ML-r²SCAN predicts that amorphous P33C35H22O10 (ρ = 2.116 g/cm³) (remark: a learned potential made the glass) has a static dielectric constant of 7.17.